CdV2O6 (C2/c) / ML-r²SCAN / mean electron effective mass 4.1 electron masses
PdSTiO6 (P42nm) / ML-r²SCAN / mean electron effective mass 3.4 electron masses
rhombohedral sodium manganese calcium bromide (Na$_{2}$MnCaBr$_{6}$) (R3) / ML-r2SCAN+rVV10 / mean electron effective mass 10.1 electron masses
Te4Se (P3121) / ML-r2SCAN+rVV10 / mean electron effective mass 0.210 electron masses
hexagonal CaGa$_{2}$Se$_{4}$ (calcium selenogallate) (P6$_{3}$) / ML-r²SCAN / mean electron effective mass 0.40 electron masses
(H3O)C2O2Cl3·5H2O (P-1) / ML-r2SCAN+rVV10 / mean electron effective mass 6.4 electron masses
InNH3F3 (Pbca) / ML-r2SCAN+rVV10 / mean electron effective mass 0.49 electron masses
orthorhombic RbYSe$_{2}$O$_{6}$ (Pnma) / ML-r²SCAN / mean electron effective mass 2.52 electron masses